Approximate values from a learned model for real and hypothetical materials

With ML-HSE06 hybrid DFT, we obtain for an O-site vacancy in LuMoO4F (C2/m) (remark: further charges may be stable) a (0/-1) thermodynamic transition level above the valence band edge of 5.2 eV. With ML-r2SCAN meta-GGA, we obtain for 52.1BaO–18.3B2O3–29.6SiO2 glass (mol%) (remark: a learned potential made the glass) an ε(0) of 10. Calculations on GaAs0.4375Sb0.5625/AlAs0.4375Sb0.5625, (001) orientation, at the in-plane lattice constant of InP with ML-HSE06 + SOC (remark: this method failed a lab check) yield a ΔEv (GaAs0.4375Sb0.5625 relative to AlAs0.4375Sb0.5625) of 0.4 eV. With ML-r2SCAN meta-GGA, we obtain for Ti5Be2B8 (Amm2) a resistivity ρ at 300 K of 10 μΩ·cm. Calculations on GeSi15C16 (I-43m) with ML-HSE06 hybrid DFT yield a predicted band gap Eg of 2.7 eV. With ML-r2SCAN meta-GGA, we obtain for Ho3Ni2Ge3 (Cmcm) a shear modulus of 65 GPa. With ML-HSE06 + SOC, we obtain for Al0.3125Ga0.6875As/GaAs0.25Sb0.75, (001) orientation, at the in-plane lattice constant of InP (remark: this method failed a lab check) a ΔEc (GaAs0.25Sb0.75 relative to Al0.3125Ga0.6875As) of 0.2 eV. Calculations on Mo in Ru at 600 K with ML-r2SCAN meta-GGA yield a Gibbs free energy of grain boundary segregation of -0.2 eV. With ML-r2SCAN meta-GGA, we obtain for the (11-21) surface of SrRh6Sn3Si (P-6m2) an E_vac − EF of 4.2 eV. Calculations on 1L-SnSe2 contacted by Al (100) with ML-r²SCAN+rVV10 with HSE06 band edges (remark: this method failed a lab check) yield an electron barrier height of 0.3 eV. With ML-r2SCAN meta-GGA, we obtain for Zr2Ge (R-3) a formation energy per atom of -0.8 eV per atom. With ML-HSE06+D3, we obtain for Mg2Ga2Se3S2 (P-3m1) a predicted band gap Eg of 1.9 eV.